I41/amd ZrSiO4(100) on F-43m SiGe(110) | ML-r²SCAN+rVV10 with HSE06 band edges | hole barrier from ZrSiO$_{4}$ into SiGe -4.7 eV
MnPdMg (space group P4/mmm, no. 123) | ML-DFT (r2SCAN) | estimated band gap E$_{g}$ 0.0 eV
Na$_{2}$Ti$_{3}$O$_{8}$ (space group P4bm, no. 100) | ML-DFT (r2SCAN) (remark: without LO-TO splitting) | maximum zone-center phonon frequency (no LO-TO splitting) 1028 cm-1
Zr2Si on β-Ga2O3(100) | ML-r²SCAN with HSE06 band edges (remark: this method failed a lab check) | electron barrier height 0.1 eV
SrHg(110)/CaF$_{2}$(111) contact | ML-r²SCAN+rVV10 with HSE06 band edges (remark: this method failed a lab check) | electron barrier height 1.9 eV
SrCoV$_{4}$O$_{8}$ (space group F$\bar{4}$3m, no. 216), neutral O vacancy (Vac$_{\mathrm{O}}$), at the O-rich extreme | ML-DFT (r2SCAN) | formation energy E$_{f}$ 5.3 eV
La$_{2}$CdIn$_{8}$IrPd (space group P$\bar{4}$m2, no. 115) | ML-DFT (r2SCAN) | estimated band gap E$_{g}$ 0.0 eV
Ag$_{3}$TaTe$_{2}$Se$_{2}$ (space group Cmm2, no. 35) | ML-DFT (r2SCAN) | E$_{form}$ -0.4 eV atom⁻¹